* BaScZn2Au (Pm): ML-DFT (r2SCAN) Drude plasma frequency 2.97 eV
* Y2NiGa2 (C2/m): ML-DFT (r2SCAN) Drude plasma frequency 2.82 eV